A fitted model's guesses (not first-principles results).

According to an ML model of a dielectric-dependent hybrid+SOC, the β-(Al$_{0.625}$Ga$_{0.375}$)$_2$O$_3$/β-Al$_{0.75}$In$_{0.25}$GaO$_3$ heterojunction, (010) orientation, at the in-plane lattice constant of β-Al$_{1.25}$In$_{0.5}$Ga$_{0.25}$O$_3$ (remark: this method failed a lab check) has a barrier height for electrons going from β-Al$_{1.25}$Ga$_{0.75}$O$_3$ to β-Al$_{0.75}$In$_{0.25}$GaO$_3$ of -0.76 eV.
According to an ML model of a dielectric-dependent hybrid+SOC, the β-Al$_{1.25}$In$_{0.5}$Ga$_{0.25}$O$_3$/β-(Al$_{0.375}$Ga$_{0.625}$)$_2$O$_3$ heterojunction, (010) orientation, at the in-plane lattice constant of β-Al$_{0.5}$Ga$_{1.5}$O$_3$ (remark: this method failed a lab check) has a barrier height for electrons going from β-Al$_{1.25}$In$_{0.5}$Ga$_{0.25}$O$_3$ to β-Al$_{0.75}$Ga$_{1.25}$O$_3$ of 0.45 eV.
At the ML model of a dielectric-dependent hybrid+SOC level, the KTaO$_3$/Ba$_{0.5}$Ca$_{0.5}$Sn$_{0.75}$Ti$_{0.25}$O$_3$ heterojunction, (001) orientation, at the in-plane lattice constant of K$_{0.5}$Na$_{0.5}$Ta$_{0.5}$Nb$_{0.5}$O$_3$ (remark: this method failed a lab check) shows a barrier height for electrons going from KTaO$_3$ to Ba$_{0.5}$Ca$_{0.5}$Sn$_{0.75}$Ti$_{0.25}$O$_3$ of 1.15 eV.
At the ML model of a dielectric-dependent hybrid+SOC level, the K$_{0.5}$Ag$_{0.5}$Ta$_{0.5}$Nb$_{0.5}$O$_3$/SrTiO$_3$ heterojunction, (001) orientation, at the in-plane lattice constant of BiInO$_3$ (remark: this method failed a lab check) shows a barrier height for electrons going from K$_{0.5}$Ag$_{0.5}$Ta$_{0.5}$Nb$_{0.5}$O$_3$ to SrTiO$_3$ of 0.18 eV.
According to an ML model of a dielectric-dependent hybrid+SOC, the β-(Al$_{0.75}$Ga$_{0.25}$)$_2$O$_3$/β-AlIn$_{0.25}$Sc$_{0.75}$O$_3$ heterojunction, (001) orientation, at the in-plane lattice constant of β-AlGaO$_3$ (remark: this method failed a lab check) has a barrier height for electrons going from β-Al$_{1.5}$Ga$_{0.5}$O$_3$ to β-AlIn$_{0.25}$Sc$_{0.75}$O$_3$ of -0.04 eV.
At the ML model of a dielectric-dependent hybrid+SOC level, the KNbO$_3$/AgNbO$_3$ heterojunction, (001) orientation, at the in-plane lattice constant of KTaO$_3$ (remark: this method failed a lab check) shows a barrier height for electrons going from KNbO$_3$ to AgNbO$_3$ of 0.01 eV.
At the ML model of a dielectric-dependent hybrid+SOC level, the SrSn$_{0.5}$Ti$_{0.5}$O$_3$/KNbO$_3$ heterojunction, (001) orientation, at the in-plane lattice constant of La$_{0.5}$Bi$_{0.5}$ScO$_3$ (remark: this method failed a lab check) shows a barrier height for electrons going from SrSn$_{0.5}$Ti$_{0.5}$O$_3$ to KNbO$_3$ of -1.85 eV.
At the ML model of a dielectric-dependent hybrid+SOC level, the β-Al$_{1.25}$In$_{0.25}$Ga$_{0.5}$O$_3$/β-AlIn$_{0.5}$Ga$_{0.5}$O$_3$ heterojunction, (001) orientation, at the in-plane lattice constant of β-Al$_{1.25}$In$_{0.5}$Ga$_{0.25}$O$_3$ (remark: this method failed a lab check) shows a barrier height for electrons going from β-Al$_{1.25}$In$_{0.25}$Ga$_{0.5}$O$_3$ to β-AlIn$_{0.5}$Ga$_{0.5}$O$_3$ of -0.50 eV.